Surrogate-model predictions

## wurtzite GaN, P_N-Co_i pair
surrogate HSE06 results
energy released by the reaction P_N(0) + Co_i(+2) → P_N–Co_i(+2): 0.29 eV

## zinc-blende ZnSe [F-43m], Ni on Zn's site next to a vacancy of Se
ML-estimated HSE06 results
binding energy associated with Ni_Zn(-2) + v_Se(0) → Ni_Zn–v_Se(-2): 0.85 eV

## α-quartz SiO2, Be on Si's site next to F on O's site
ML-HSE06 results
remark: shallow levels aren't counted
0/-1 charge-state transition energy above the VBM: 1.52 eV

## SnO2 [P42/mnm], diffusing Ge interstitials in charge state +2, rutile
estimated r2SCAN results
energy barrier for diffusion (excluding formation): 1.11 eV

## θ-Al2O3 [C2/m], C on O's site next to interstitial Cl
surrogate HSE06 results
remark: shallow levels aren't counted
-2/-3 ionization level above the VBM: 5.51 eV

## SiC [P63mc], I migration by the vacancy mechanism, 4H, on Si's site, paired with a vacancy of Si, charge 0
ML-estimated r2SCAN results
migration barrier: 4.52 eV

## monoclinic HfO2 [P21/c], substitutional aluminum on the hafnium sublattice next to strontium in place of one hafnium atom
ML-estimated HSE06 results
remark: shallow levels aren't counted
ε(-1/-3) − E_V: 1.98 eV

## bulk 2H-WSe2, Sn at a W site paired with Sr replacing a W atom
ML-HSE06 results
binding energy (positive if they attract) (between neutral defects): 0.83 eV

## fluorite CaF2, O at a site normally held by F with interstitial Cr as its nearest neighbour
surrogate HSE06 results
energy gain upon O_F(+1) + Cr_i(+2) → O_F–Cr_i(+3): 0.4 eV

## Y3Al5O12 [Ia-3d], interstitially diffusing Ru in charge state +2, garnet
ML-r2SCAN results
migration barrier: 1.3 eV

## 2H-MoS2, complex of a Sc_Mo substitution and an extra, interstitial potassium atom
ML-estimated HSE06 results
binding energy (attraction positive) for Sc_Mo(-2) + K_i(+1) → Sc_Mo–K_i(-1): 0.88 eV

## zinc-blende CdTe [F-43m], complex of the Cd monovacancy and an extra O atom between lattice sites at nearest-neighbour separation
ML-predicted HSE06 results
E_B (neutral): 0.58 eV

## bixbyite In2O3, 1NN complex of Cl substituting for O with Ca substituting for In
ML-estimated HSE06 results
remark: shallow levels aren't counted
transition level above valence band (+1/0): 0.33 eV

## Y2O3, Co on interstitial sites [-1], bixbyite
estimated r2SCAN results
kinetic barrier to long-range diffusion: 1.18 eV

## bixbyite Sc2O3, 1NN complex of interstitial Na with an interstitial H atom
estimated HSE06 results
remark: shallow levels aren't counted
position of the +2/0 level above the VBM: 3.47 eV

## diamond-cubic Ge, F_i-N_i pair
ML-estimated HSE06 results
reaction energy gain for F_i(-1) + N_i(+1) → F_i–N_i(0): 1.32 eV

## zinc-blende GaAs, mobile interstitial Cu [+2]
ML-predicted r2SCAN results
energy barrier for diffusion (excluding formation): 0.33 eV

## InGaZnO4 [P2/m], interstitial Fe atom [+1], ordered crystalline
ML-estimated r2SCAN results
energy barrier for diffusion (excluding formation): 0.44 eV

## BN, interstitial Ba atom, q = +2, hexagonal
ML-HSE06 results
long-range migration barrier: 0.57 eV

## Cu2O [Pn-3m], interstitial Co, q = 0, cuprite
ML-estimated HSE06 results
hopping barrier for long-range diffusion: 0.51 eV

## zinc-blende SiGe [F-43m], beryllium atom at an interstitial site beside the silicon vacancy, an ordered alloy
surrogate HSE06 results
fixed-charge binding energy for v_Si(-1) + Be_i(+2) → v_Si–Be_i(+1): 1.87 eV

## elemental silicon, interstitial vanadium atom next to an interstitial Na atom
ML-predicted HSE06 results
association energy (Naᵢ⁺ + vanadiumᵢ⁰ + e⁻ -> (Naᵢ–vanadiumᵢ)⁰, positive if bound): 0.57 eV

## monoclinic Ga2O3, interstitial Mn beside C in place of one O atom
estimated HSE06 results
remark: shallow levels aren't counted
E_C − ε(+5/+3): 2.62 eV

## TiO2, -3 state of P on Ti moving with a neighbouring V_Ti, anatase
ML-estimated r2SCAN results
diffusion barrier: 2.58 eV